Estimates, from a fitted model

For each compound: ML-estimated band gap [electron volts]; ML-estimated Debye temperature Θ_D [kelvin]; ML-estimated formation enthalpy per atom [eV/at.]; ML-estimated bulk modulus [GPa]
Cl6 Cs2 K1 Tl1: 3.3 142 -1.76 15.6
Ge1 P2 Rb2 Se9 Sr2: 2.4 176 -1.07 21.9
As0.1Ge0.9Te: 0.71 211 -0.19 35.8
Sc2ZnSe0.8S3.2: 1.9 338 -1.80 80
Mg2 P1: 1.2 470 -0.59 55
Cd0.94Be0.06Te: 1.6 163 -0.49 42.9
Cl3 Cr1 La3 O6: 2.3 315 -3.02 83
Cd2.9In0.1As2: 0.38 184 -0.12 56
Ba0.97Cu0.03H2: 3.0 242 -0.59 28.8
La12 O20 Ti1: 4.6 387 -3.72 119
BaZnGe0.8Si0.2Se4: 2.6 206 -1.13 32.8
Ge1 La1 Na3 O12 Re2: 3.3 324 -2.20 54
Sn0.7Al0.3O2 [P4_2/mnm]: 4.3 622 -2.31 220
C1 Cl18 Na1 W6: 2.2 168 -0.98 24.6
As1.94Sb0.06Se3: 1.8 182 -0.16 18.8
In2HgO0.25Se3.75: 1.3 166 -0.56 35.2
NaEr0.96La0.04Se2: 3.1 244 -1.91 42.2
La1 O6 Rb1 Se2: 4.9 255 -2.00 35.1
NbAsIO2: 1.3 222 -1.58 37.6
Ag2 Ba1 Se4 Si1: 1.8 178 -0.90 42.3
I1 P1: 1.9 137 -0.10 12.7
Ge1 In1 Rb1 Se4: 2.3 160 -0.78 18.5
Ti1.007Se0.2S1.8: 0.45 323 -1.42 48.6
In1 Se5 Sm1 Sr2: 2.3 218 -1.79 46.3